{"formula": "a-B₂₂Hf₁₉.₅O₃₁.₆N₂₆.₉", "xc": "ML-r²SCAN+rVV10", "remark": "a learned potential made the glass", "gravimetric density [g/cm3]": 6.5}
{"formula": "a-Al-Ge-O (cation ratio Al:Ge = 63:37)", "xc": "ML-r²SCAN+rVV10", "remark": "a learned potential made the glass", "gravimetric density [g/cm3]": 3.8}
{"formula": "a-Zr-Sr-O (cation ratio Zr:Sr = 55:45)", "xc": "ML-r²SCAN+rVV10", "remark": "a learned potential made the glass", "gravimetric density [g/cm3]": 4.9}
{"formula": "amorphous Hf61La32Al7 oxide", "xc": "ML-r²SCAN+rVV10", "remark": "a learned potential made the glass", "gravimetric density [g/cm3]": 8.0}
{"formula": "a-B₃₈.₄Sr₅.₇O₄₀.₈N₁₅.₁", "xc": "ML-r²SCAN+rVV10", "remark": "a learned potential made the glass", "gravimetric density [g/cm3]": 2.5}
{"formula": "a-Ta-Te-La-O (cation ratio Ta:Te:La = 47:37:16)", "xc": "ML-r²SCAN+rVV10", "remark": "a learned potential made the glass", "gravimetric density [g/cm3]": 6.6}
{"formula": "amorphous Sn49Zr38In13 oxide", "xc": "ML-r²SCAN+rVV10", "remark": "a learned potential made the glass", "gravimetric density [g/cm3]": 6.2}
{"formula": "amorphous Co77Ti16Zr7 oxide", "xc": "ML-r²SCAN+rVV10", "remark": "a learned potential made the glass", "gravimetric density [g/cm3]": 5.3}
{"formula": "a-S-Te-Sb (37 at.% Te and 19 at.% Sb, balance S)", "xc": "ML-r²SCAN+rVV10", "remark": "a learned potential made the glass", "gravimetric density [g/cm3]": 4.6}
{"formula": "amorphous Ca61Zr39", "xc": "ML-DFT-r2SCAN", "remark": "a learned potential made the glass", "gravimetric density [g/cm3]": 2.8}
{"formula": "a-Mo-Te-Si-Se (39 at.% Te, 11 at.% Si and 11 at.% Se, balance Mo)", "xc": "ML-r²SCAN+rVV10", "remark": "a learned potential made the glass", "gravimetric density [g/cm3]": 6.2}
{"formula": "a-Al-Ta-Ge-O (cation ratio Al:Ta:Ge = 50:40:10)", "xc": "ML-r²SCAN+rVV10", "remark": "a learned potential made the glass", "gravimetric density [g/cm3]": 5.6}
{"formula": "amorphous Al12P30Mg58", "xc": "ML-r²SCAN+rVV10", "remark": "a learned potential made the glass", "gravimetric density [g/cm3]": 2.3}
{"formula": "a-Si₂₃.₃Y₁₄.₆La₁.₆O₃₉.₃N₂₁.₂", "xc": "ML-r²SCAN+rVV10", "remark": "a learned potential made the glass", "gravimetric density [g/cm3]": 4.0}
{"formula": "amorphous Sb40Sn12Se48", "xc": "ML-r²SCAN+rVV10", "remark": "a learned potential made the glass", "gravimetric density [g/cm3]": 5.6}
{"formula": "a-Ti-Bi-Hf-O (cation ratio Ti:Bi:Hf = 82:10:8)", "xc": "ML-r²SCAN+rVV10", "remark": "a learned potential made the glass", "gravimetric density [g/cm3]": 5.1}
{"formula": "a-Al-Ge-O (cation ratio Al:Ge = 78:22)", "xc": "ML-r²SCAN+rVV10", "remark": "a learned potential made the glass", "gravimetric density [g/cm3]": 3.6}
{"formula": "a-Al-Ge-Na-Ti-O (cation ratio Al:Ge:Na:Ti = 50:22:18:10)", "xc": "ML-r²SCAN+rVV10", "remark": "a learned potential made the glass", "gravimetric density [g/cm3]": 3.3}
{"formula": "a-Ta-Li-O (cation ratio Ta:Li = 75:25)", "xc": "ML-r²SCAN+rVV10", "remark": "a learned potential made the glass", "gravimetric density [g/cm3]": 7.1}
{"formula": "amorphous B67In33 oxide", "xc": "ML-r²SCAN+rVV10", "remark": "a learned potential made the glass", "gravimetric density [g/cm3]": 4.0}
{"formula": "a-N-B-Nb-Co (12 at.% B, 10 at.% Nb and 10 at.% Co, balance N)", "xc": "ML-DFT-r2SCAN", "remark": "a learned potential made the glass", "gravimetric density [g/cm3]": 4.3}
{"formula": "amorphous B73K27 oxide", "xc": "ML-r²SCAN+rVV10", "remark": "a learned potential made the glass", "gravimetric density [g/cm3]": 2.2}
{"formula": "amorphous Zn49In41Fe10 oxide", "xc": "ML-r²SCAN+rVV10", "remark": "a learned potential made the glass", "gravimetric density [g/cm3]": 6.2}
{"formula": "a-Se-Sn-Ge (22 at.% Sn and 19 at.% Ge, balance Se)", "xc": "ML-r²SCAN+rVV10", "remark": "a learned potential made the glass", "gravimetric density [g/cm3]": 4.9}